monoclinic BeGeAsP [Cc, monoclinic], Be_{Ge} center by ML-r²SCAN with HSE06 band edges (remark: further charges may be stable) -> acceptor level (0/−1) above Ev 0.03 eV
monoclinic Tl2NpPuS4 [P2/m, monoclinic] by ML-r²SCAN+rVV10 (remark: without LO-TO splitting) -> ω_max(Γ) 263 cm-1
In4SnS4 [Pa-3] by ML-r²SCAN+rVV10 -> estimated electronic band gap 1.74 eV
MgCu2O6 [C2/c], (001) surface, from the bulk band edges by ML-r²SCAN -> IP 6.62 eV
TiAl2 on ZnSe(001) by ML-r²SCAN -> interface energy E_int 0.68 J m⁻²
PdSn3/SiGe (100) interface by ML-r²SCAN -> interface energy E_int 0.64 J m⁻²
VB2/Ga2AsP (001) interface by ML-r²SCAN with HSE06 band edges (remark: this method failed a lab check) -> electron injection barrier 1.00 eV
CuPd (110)/B-type pentoxide-type Nb2O5 (100) interface by ML-r²SCAN+rVV10 with HSE06 band edges -> electron injection barrier 0.46 eV